Estimated by a model fitted to DFT

surrogate r2SCAN+rVV10 gives Fm-3m Pt(111) on Fdd2 Au2O3(010) (remark: this method failed a lab check: work of separation) a work of separation of 2.4 J/m². surrogate r2SCAN+rVV10 predicts that orthorhombic CaTi2O4(001)/orthorhombic AlGaN2(010) [wurtzite (10-10)] (remark: this method failed a lab check: work of separation) has a work of separation of 2.56 J/m². surrogate r2SCAN+rVV10 gives tetragonal palladium sulfide (110)/chalcopyrite zinc tin antimonide (110) a work of separation of 0.97 J/m². surrogate r2SCAN+rVV10 predicts that ε-Cu15Si4(100)/cubic cadmium telluride (100) (remark: this method failed a lab check: work of separation) has a work of separation of 1.05 J/m². surrogate r2SCAN+rVV10 gives NaCl-type ThGe(100)/tetragonal Pd4Se(001) a work of separation of 3.26 J/m². surrogate r2SCAN+rVV10 gives cubic LaRu2(110)/cubic germanium(110) (remark: this method failed a lab check: work of separation) a work of separation of 3.02 J/m². surrogate r2SCAN+rVV10 gives tetragonal Ir3Si(110)/cubic rubidium sulfide (110) (remark: this method failed a lab check: work of separation) a work of separation of 1.64 J/m². surrogate r2SCAN+rVV10 predicts that cubic niobium-germanium(100)/fcc cobalt(100) has a work of separation of 4.27 J/m². surrogate r2SCAN+rVV10 predicts that CrB-type tantalum monoboride (001)/trigonal lanthanum oxide (01-11) (remark: this method failed a lab check: work of separation) has a work of separation of 1.94 J/m². surrogate r2SCAN+rVV10 predicts that CuZn(110) on Al-ended Ta2AlC(0001) (remark: this method has passed no lab check, and failed one on pairs that react) has a work of separation of 2.82 J/m². surrogate r2SCAN+rVV10 predicts that ruthenium aluminide (110) on lithium oxide (110) (remark: this method failed a lab check: a work of adhesion's change between two substrates) has a work of separation of 1.41 J/m². surrogate r2SCAN+rVV10 gives CrB-type tantalum monoboride (010)/rhombohedral Bi2Te2Se(0001) (remark: this method failed a lab check: work of separation) a work of separation of 2.09 J/m².